YGe2Si6O in R-3m by ML-DFT-r2SCAN -> rigidity modulus 65 GPa
Sr3Tc2O7 in Cmc21 by ML-DFT-HSE06 -> predicted E_g 2.84 eV
Li2MgGeTe4 in I-42m by ML-r2SCAN+rVV10, quasi-harmonic to first order -> r²SCAN orientation-averaged coefficient of linear thermal expansion at room temperature 10.0 ×10⁻⁶ K⁻¹
WSe2(0001)/Sr3P4(110) stack by ML-r2SCAN+rVV10 with HSE06 band edges -> VBM of WSe2 relative to Sr3P4 -0.49 eV